Surrogate-model predictions

compound  space group  system  theory  result
α-Al2O3  R-3c  single Li atom replacing Al with Ga occupying one Al site as its nearest neighbour  estimated HSE06  binding energy when E_F lies at the conduction band's bottom -1.17 eV
fluorite CaF2  -  S replacing a F atom paired with a Cu interstitial  surrogate HSE06  pair binding energy (S_F(+3) + Cu_i(+2) → S_F–Cu_i(+5)) -1.58 eV
Si2N2O  Cmc21  F on O's site next to Mn on Si's site  ML-predicted HSE06  fixed-charge binding energy (q = -1) 2.98 eV
4H-SiC  P63mc  nearest-neighbour configuration of Ag at a site normally held by Si and the Fe interstitial  ML-HSE06  binding energy for Ag_Si(-2) + Fe_i(+1) → Ag_Si–Fe_i(-1) 2.1 eV
2H-WSe2  -  complex formed by a vacant Se site and a vanadium interstitial defect  ML-HSE06 hybrid DFT  binding energy of the complex (isolated defects minus complex) for n-type limit, E_F = E_c 1.7 eV
β-Ga2O3  -  single N interstitial directly beside one F atom in place of a host O atom  ML-estimated HSE06  binding energy (positive if they attract) (F_O(+1) + N_i(0) → F_O–N_i(+1)) 0.13 eV
hexagonal La2O3  -  V_La defect and C occupying one O site on neighbouring sites  ML-predicted HSE06  pair binding energy (C_O(0) + v_La(-3) → C_O–v_La(-3)) 0.62 eV
c-In2O3  -  F_O substitutional defect next to one Be atom in place of a host In atom  surrogate HSE06  neutral complex dissociation energy 2.36 eV
CuAu-I ordered InGaAs2  P-4m2  F-on-As substitution directly beside an empty Ga lattice site, an ordered alloy  surrogate HSE06  reaction energy gain for F_As(+2) + v_Ga(-2) → F_As–v_Ga(0) 2.36 eV
InGaZnO4  P2/m  nearest-neighbor pair of tungsten on the indium site and germanium on the gallium site, an ordered alloy  ML-HSE06  complex binding energy, Ge_Ga(+1) + W_In(+3) → Ge_Ga–W_In(+4) -0.83 eV
zinc-blende GaAs  -  nearest-neighbor pair of a P_Ga substitution and a P atom occupying an As site  ML-estimated HSE06  binding energy (positive if they attract) (Fermi level at mid-gap) 0.16 eV
Hf0.5Zr0.5O2 in hafnia's polar orthorhombic form, with Hf and Zr in alternate (001) planes  -  Ca_Hf-La_Zr complex  ML-predicted HSE06  binding energy evaluated at the host's own trapped hole's level 0.72 eV
baddeleyite-type HfO2  -  complex of Ta occupying one Hf site and interstitial Li at nearest-neighbour separation  ML-estimated HSE06  pair binding energy (Ta_Hf(-1) + Li_i(+1) → Ta_Hf–Li_i(0)) 0.57 eV
diamond cubic Si  -  substitutional Ni on the Si site immediately neighbouring the Bi_Si substitutional defect  surrogate HSE06  binding energy (attraction positive) for Bi_Si(+1) + Ni_Si(0) → Bi_Si–Ni_Si(+1) 0.28 eV
hafnon (HfSiO4)  -  nearest-neighbour pair of a single La atom replacing Hf and interstitial N  ML-estimated HSE06  complex binding energy for total charge +1 1.21 eV
ZrSiO4  I41/amd  Al on Zr's site next to As on Zr's site  ML-predicted HSE06  energy lowering upon pairing, Al_Zr(-1) + As_Zr(-1) → Al_Zr–As_Zr(-2) -0.04 eV
bixbyite Y2O3  -  Ni_Y-H_i complex  ML-HSE06  energy released by the reaction Ni_Y(+1) + H_i(+1) → Ni_Y–H_i(+2) 0.27 eV
MgO  Fm-3m  Cu at an interstitial site and Te at a site normally held by O on neighbouring sites  ML-estimated HSE06  defect-pair binding energy for Te_O(0) + Cu_i(-1) → Te_O–Cu_i(-1) 0.89 eV
rutile SnO2  -  zirconium replacing a tin atom paired with a nitrogen atom at an interstitial site  ML-estimated HSE06  energy released by the reaction Zr_Sn(0) + N_i(+3) → Zr_Sn–N_i(+3) 0.64 eV
wurtzite AlN  -  nearest-neighbor pair of a K_i interstitial and gallium on the aluminum site  surrogate HSE06  binding energy of the complex formed via Ga_Al(0) + K_i(-1) → Ga_Al–K_i(-1) 0.73 eV
zinc-blende GaSb  -  complex of substitutional silicon on the gallium sublattice and interstitial oxygen  estimated HSE06  binding energy (positive if they attract) (between neutral defects) 0.28 eV
wurtzite GaN  -  Li_i defect as a nearest neighbour of H at an interstitial site  surrogate HSE06  pair binding energy (H_i(-1) + Li_i(+1) → H_i–Li_i(0)) 1.02 eV
rutile GeO2  -  substitutional P on the Ge sublattice beside C on the O site  surrogate HSE06  binding energy (positive if they attract) (C_O(+4) + P_Ge(+1) → C_O–P_Ge(+5)) -0.27 eV
beta-Si3N4  -  C_N substitution next to a Te_N substitution  ML-estimated HSE06  binding energy in the neutral charge state 3.72 eV
2H-WS2  P63/mmc  N_S-Ti_W pair  estimated HSE06  energy gain upon N_S(0) + Ti_W(0) → N_S–Ti_W(0) 0.26 eV
zinc-blende GaP  -  F replacing a P atom next to a Si atom occupying a Ga site  ML-HSE06  pair binding energy (F_P(+1) + Si_Ga(+1) → F_P–Si_Ga(+2)) -0.02 eV
zinc-blende InP  -  complex of N on the P site and Sn substituting for In  estimated HSE06  neutral-state association energy 0 eV
zinc-blende AlAs  -  Li_i-Li_i complex  surrogate HSE06  binding energy associated with Li_i(+1) + Li_i(+1) + 2 e⁻ → Li_i–Li_i(0) -0.05 eV
diamond-cubic Ge  -  O_i-O_i pair  ML-estimated HSE06  binding energy, neutral complex from neutral partners 0.6 eV
2H-MoS2  P63/mmc  single Se atom replacing S adjacent to the Be-on-Mo substitution  surrogate HSE06  complex binding energy, Be_Mo(0) + Se_S(0) → Be_Mo–Se_S(0) 0.29 eV
zinc-blende SiGe  -  Ni substituting for Ge with Cr occupying one Si site as its nearest neighbour, an ordered alloy  ML-estimated HSE06  energy gain upon Cr_Si(+1) + Ni_Ge(0) → Cr_Si–Ni_Ge(+1) 0.64 eV
C  Fd-3m  1NN complex of one As atom in place of a host C atom with Na at an interstitial site  surrogate HSE06  binding energy (positive if they attract) (between neutral defects) 1.62 eV